Surrogate-model predictions

Calculations on NbIr(100) [P4/mmm] deposited on YbSi2(11-21) [P6/mmm] with estimated r2SCAN+rVV10 yield a work of separation W_sep of 4.55 J/m².